Values estimated by a neural network (not simulated directly).

ML-r²SCAN run on NiZrGa3 (space group Cmcm, #63) finished: second-order elastic constant C12 = 89 GPa
ML-r2SCAN+rVV10 run on K4OF2 (space group I4/mmm, #139) finished: second-order elastic constant C12 = 15 GPa
ML-r²SCAN run on Ti2Fe8PtS11 (space group Immm, #71) finished: second-order elastic constant C12 = 41 GPa
ML-r²SCAN run on TaCo4Ni6TeOs3 (space group Pmn21, #31) finished: second-order elastic constant C12 = 138 GPa
ML-r²SCAN run on Ti3NiPtAuPd3 (space group P-6, #174) finished: second-order elastic constant C12 = 159 GPa
ML-r²SCAN run on Cu2BiO2(AsO4) (space group Cmc21, #36) finished: second-order elastic constant C12 = 48 GPa
ML-r²SCAN run on K12TaSb3O16 (space group P312, #149) finished: second-order elastic constant C12 = 36 GPa
ML-r²SCAN run on YAg8Zn4 (space group I4/mmm, #139) finished: second-order elastic constant C12 = 72 GPa
ML-r²SCAN run on NbMn5 (space group P6322, #182) finished: second-order elastic constant C12 = 30 GPa
ML-r²SCAN run on Hf5Pb2H4 (space group I4/mmm, #139) finished: second-order elastic constant C12 = 68 GPa
ML-r2SCAN+U run on In2VO6 (space group P42/mnm, #136) finished: second-order elastic constant C12 = 162 GPa
ML-r²SCAN run on MoN2 (space group C2/m) finished: second-order elastic constant C12 = 162 GPa
ML-r2SCAN+rVV10 run on AgCrSe4 (space group R3m) finished: second-order elastic constant C12 = 37 GPa
ML-r²SCAN run on Ba3Au4P2 (space group C2/m, #12) finished: second-order elastic constant C12 = 46 GPa
ML-r2SCAN+rVV10 run on VSnAs3S12 (space group R-3, #148) finished: second-order elastic constant C12 = 14 GPa
ML-r²SCAN run on Sr3LaAl20Pd4Au12 (space group Cmmm) finished: second-order elastic constant C12 = 78 GPa
ML-r²SCAN run on Zn2InO (space group P63/mmc, #194) finished: second-order elastic constant C12 = 75 GPa
ML-r2SCAN+rVV10 run on BiCuO2 (space group P21/m, #11) finished: second-order elastic constant C12 = 38 GPa
ML-r²SCAN run on ordered Hf0.5Zr2.5Pt (space group Pbam, #55) finished: second-order elastic constant C12 = 101 GPa
ML-r²SCAN run on Sr2LaBiO6 (space group C2/m) finished: second-order elastic constant C12 = 68 GPa
ML-r²SCAN run on SrZnOTe (space group P4/nmm, #129) finished: second-order elastic constant C12 = 35 GPa
ML-r²SCAN run on CaPtIn (space group Pnma, #62) finished: second-order elastic constant C12 = 61 GPa
ML-r²SCAN run on Sc6Pt5Al (space group Cmmm, #65) finished: second-order elastic constant C12 = 96 GPa
ML-r²SCAN run on InAl2CON (space group R-3m, #166) finished: second-order elastic constant C12 = 119 GPa
ML-r²SCAN run on SnMn3IrO6 (space group C2, #5) finished: second-order elastic constant C12 = 115 GPa
ML-r²SCAN run on LaPd2Al4Si (space group P4/nmm) finished: second-order elastic constant C12 = 68 GPa
ML-r²SCAN run on Pd2Ni2GeSi (space group P4mm, #99) finished: second-order elastic constant C12 = 163 GPa
ML-r²SCAN run on Hf2RhCu (space group P4/mmm, #123) finished: second-order elastic constant C12 = 142 GPa
ML-r²SCAN run on Ti6AlPd (space group Pm-3, #200) finished: second-order elastic constant C12 = 84 GPa
ML-r2SCAN+U and HSE06 run on PbFe(SeO3)2 (space group Cmc21, #36) finished: second-order elastic constant C12 = 39 GPa
ML-r²SCAN run on PbO7 (space group P21/c) finished: second-order elastic constant C12 = 14 GPa
ML-r²SCAN run on Sr3Cu4Ba2 (space group C2/m) finished: second-order elastic constant C12 = 13 GPa